Estimates for ideal, clean interfaces

ML-predicted r²SCAN+rVV10 run on cubic LaAlO3(110) on monoclinic MnPS3(001) finished: work per unit area to separate the interface into two free surfaces = 0.3 J m-2
ML-predicted r²SCAN+rVV10 run on MoSi2-type TaNi2(112) on hexagonal GaN(10-10) (remark: this method failed a lab check: work of separation) finished: work per unit area to separate the interface into two free surfaces = 2.9 J m-2
ML-predicted r²SCAN+rVV10 run on orthorhombic RuSb2(010) on monoclinic Lu2SiO5(10-1) finished: work per unit area to separate the interface into two free surfaces = 0.6 J m-2
ML-predicted r²SCAN+rVV10 run on Im-3m W(100) on R-3m Ca2AsI(10-14) (remark: this method failed a lab check: work of separation) finished: work per unit area to separate the interface into two free surfaces = 1.6 J m-2